A machine-learned model estimated all of the following values to approximate the stated functional; they are not calculations or measurements. Some random noise has been added.

The ML-predicted HSE06 neutral-pair binding energy for rhombohedral LaAlO3 containing the La vacancy and substitutional Co on the Al site as nearest neighbours is about -0.3 eV.
Applied to the nearest-neighbour configuration of one H atom in an interstitial position and one Ca atom in place of a host La atom in LaAlO3 (remark: all defects neutral), ML-predicted HSE06 gives the pair binding energy as 4.5 eV.
The table lists the ML-predicted HSE06 defect binding energy (pair and separate parts all uncharged, positive means bound) for the 1NN complex of vanadium on the Si sublattice with one C atom in an interstitial position in β-Si3N4 as 4.0 eV.
The short answer is that the ML-predicted HSE06 neutral-pair binding energy for GeO2 (P3121) with vanadium at a site normally held by Ge sitting right next to N at a site normally held by O is 3.8 eV.
Based on ML-predicted HSE06, the neutral-state binding energy for one O atom in an interstitial position adjacent to interstitial Sc in cuprite Cu2O is estimated at 3.1 eV.
For reference, the ML-predicted HSE06 pair binding strength (energy by which the neutral pair lies below its separate neutral constituents) for one Se atom in place of a host O atom adjacent to an extra Hf atom between lattice sites in zircon, ZrSiO4 is 0.6 eV.
For a defect pair in zinc-blende ZnS with H substituting for S next to Fe at a site normally held by Zn, the neutral complex binding energy expected from ML-predicted HSE06 is about 2.6 eV.
For vanadium substituting for Mo as a nearest neighbour of a single Li adatom in monolayer MoS2, the neutral-pair binding energy (positive when the pair is more stable than its separate neutral parts) at the ML-predicted HSE06 level of theory is 2.1 eV.
For the first-neighbour pair formed by a single O vacancy and Pd at an interstitial site in bixbyite In2O3, we find the ML-predicted HSE06 pair dissociation energy (energy needed to split the neutral pair into isolated neutral defects) to be 2.2 eV.
Result for Li at a site normally held by Be and As on the O sublattice in adjacent positions in the BeO lattice (remark: all defects neutral), ML-predicted HSE06 level, pairwise binding energy: 2.07 eV.
This section concerns the Sb-on-Mo substitution directly beside a single Li adatom in monolayer MoTe2 (remark: all defects neutral), whose defect-pair binding energy in ML-predicted HSE06 is 1.59 eV.
For the association energy (energy released on pairing, with all species neutral) for one In atom in place of a host Ga atom immediately neighbouring a single vanadium atom replacing Ga in GaN (P63mc), the ML-predicted HSE06 value is 0.9 eV.
Entry for the nearest-neighbour pair of Au at a site normally held by La and interstitial Ag in La2O3 (P-3m1): ML-predicted HSE06 pairing energy (isolated neutral defects minus neutral pair, positive if bound) = 4.9 eV.
Property: pairwise binding energy; system: substitutional As on the Hf site with Sn substituting for Hf as its nearest neighbour in monoclinic HfO2 (remark: all defects neutral); ML-predicted HSE06 value: 0.7 eV.
Within the ML-predicted HSE06 approximation, the binding energy (separated minus paired, all defects neutral) for the nearest-neighbour pair of one Na atom adsorbed on the sheet and Co at a site normally held by Te in monolayer MoTe2 takes the value 1.4 eV.
Entry for a complex of the Sc-on-In substitution and a single Si atom replacing As at nearest-neighbour separation in InGaAs2: ML-predicted HSE06 pair dissociation energy (energy needed to split the neutral pair into isolated neutral defects) = about 0.34 eV.
System: the nearest-neighbour pair of interstitial F and a single Ba atom replacing B in zinc-blende BAs; functional: ML-predicted HSE06; binding energy (energy released when two neutral defects form a neutral pair): 1.7 eV.
What does ML-predicted HSE06 give for the binding energy (neutral pair relative to its separate neutral parts, positive if bound) of substitutional Cu on the Zr site paired with an extra Ni atom between lattice sites at nearest-neighbour distance in monoclinic ZrO2? 5.3 eV.
